crystal  space group  case  theory  remark  result
Zn(0001) in contact with BeO(10−10)  -  -  ML-r2SCAN+rVV10  this method failed a lab check  work of separation (WoS) 0.42 J m⁻²
Al3PS3  Pmn2_1  -  ML-r2SCAN+rVV10  -  electron effective mass m* 0.47 mₑ
La3Y12Sc  P4/mmm  neutral Sc vacancy, Sc-rich  ML-r²SCAN  -  defect formation energy 1.50 eV
KPa2Ag2C2Br4Cl2  P2_1/m  -  ML-r2SCAN+rVV10  -  B0 24.7 GPa